Estimates, from a fitted model

Columns: ML-estimated bandgap [electron volts]; ML-estimated modulus of rigidity [GPa]; ML-estimated dielectric constant
K2Zn3Se3.95O0.05: 2.94, 15.9, 9.8
SbAgSe2O7: 3.39, 28.9, 12.0
Cu2.37S0.63RbV2O6: 1.63, 24.9, 10.1
CsZn4Ga5S12: 3.40, 24.0, 9.0
Al2Ca5NIO9: 4.22, 36.1, 9.8
HgAg2GeTe4: 0.39, 13.8, 16.1
Tl0.99In0.9Sn0.01S2: 2.26, 18.0, 39.2
Cs2AgBi0.1Sb0.9Cl6 (space group Fm-3m): 2.69, 9.6, 11.5
Hg0.94Pb0.06RbSbSe3 (space group P2_1/c, No. 14): 1.64, 9.9, 17.8
Ca4V2(Se2O7)3: 3.07, 24.5, 11.1
CaEu6Si3B6H2O26: 3.64, 64, 10.8
Sc2B(AsO4)3: 5.32, 41.3, 8.6
Tb3S2F4: 3.42, 59, 13.7
CuO2NCl3 (space group C2/c): 2.43, 7.3, 5.1
Cu2EuGeO4: 2.13, 37.1, 11.4
Cd2Ta2Se7: 0.80, 19.6, 26.3